According to ML-DFT-r2SCAN, W4ReSi10 in No. 139 has a formation energy from the elements of -0.31 eV/atom.